These calculated values have been blurred a little, so none is exact

Formula; Symmetry; System; Functional; Remark; Result
monoclinic HfO2; -; Ba at a site normally held by Hf next to Sc occupying one Hf site; approximate HSE06; "the host may rearrange around Ba_Hf–Sc_Hf(0); the host may rearrange around Ba_Hf–Sc_Hf(-1)"; ε(0/-1) above the valence band maximum 1.35 eV
HfZrO4; Pc; 1NN complex of one La atom in place of a host Zr atom with the O monovacancy, an ordered alloy; approximate HSE06; -; +2/+1 charge-state transition energy above the VBM 0.84 eV